Estimates, from a fitted model

Table. ML-estimated forbidden gap [eV].
Ca<sub>6</sub>In<sub>10</sub>S<sub>21</sub> is 2.65
Mg<sub>0.98</sub>Fe<sub>0.02</sub>CO<sub>3</sub> is 4.80
As<sub>2</sub>GeSe<sub>8</sub>Sr<sub>3</sub> is 1.38
BaH2C0.94I0.06SO3F is 5.23
Cd<sub>0.54</sub>Hg<sub>0.46</sub>Se is 0.72
Ir2SiO5 is 2.20
As0.04P1.96Pd3S8 is 2.17
BaMn<sub>3</sub>O<sub>17</sub>P<sub>4</sub>Sc<sub>2</sub> is 4.03
CsYCdSe<sub>2.85</sub>Te<sub>0.15</sub> is 2.40
S<sub>0.05</sub>Mo<sub>0.95</sub>O<sub>2</sub> is 1.20
AsCrSe<sub>3</sub> is 0.78
BiP<sub>3</sub>S<sub>12</sub>Sr<sub>3</sub> is 2.69
Pb(Sn3S4)2 is 1.14
Cs<sub>1.97</sub>K<sub>0.03</sub>AgBiBr<sub>6</sub> is 2.14
Ho3Ga3HgTe4S6 is 1.81
cubic Br<sub>6</sub>K<sub>2</sub>Pd (Fm-3m) is 1.58
LaCl<sub>2.9</sub>Br<sub>0.1</sub> is 6.67
CsGaS<sub>8</sub>Y<sub>4</sub> is 2.75
Tl0.3Rb0.7GaSe2 is 2.04
Sn<sub>0.97</sub>Ir<sub>0.03</sub>I<sub>2</sub> is 2.10
Cs3Bi0.9Sb1.1Br9 is 2.39
La<sub>3</sub>S<sub>7</sub>W is 1.32
Al<sub>3</sub>EuNi<sub>2</sub>S<sub>21</sub>Y<sub>9</sub> is 1.72
C<sub>9</sub>O<sub>9</sub>Os<sub>3</sub>S<sub>2</sub> is 3.37
AsMgOY is 2.07
monoclinic Mg<sub>0.09</sub>Ga<sub>1.91</sub>O<sub>3</sub> (C2/m) is 5.00
TmInTe3 is 0.96
Li<sub>3</sub>PSe<sub>4</sub> is 2.52
Ag<sub>2</sub>BaSiTe<sub>4</sub> is 1.30
Cs<sub>0.9</sub>Rb<sub>0.1</sub>Ag<sub>2</sub>TeS<sub>6</sub> is 2.07
NaPS<sub>10</sub>Ta<sub>2</sub> is 1.95
Ag2Rh2SiSe6 is 1.01